ML estimates for real and hypothetical materials (not simulated directly):

GeBr₄ [I-43m, cubic] was studied in ML-r2SCAN+rVV10, where its ΔE_f equals -0.7 eV/atom.
AuRh₂TlO₅ [P312, trigonal] was studied in ML-hybrid DFT (HSE06), where its predicted energy band gap equals 1.1 eV.
Within ML-hybrid DFT (HSE06), KBrSe4 [I41/a] is found to have a static ε_r of 10.
Within ML-r2SCAN+rVV10, SnSrBaK₄As₂P₂ [Cc, monoclinic] is found to have a predicted energy band gap of 1.1 eV.